Output of a DFT surrogate for real and hypothetical materials (not first-principles results).

With ML-r2SCAN meta-GGA, we obtain for the (110) surface of NaBiSi2O6 [C2/c] an E_surf of 0.6 J m-2.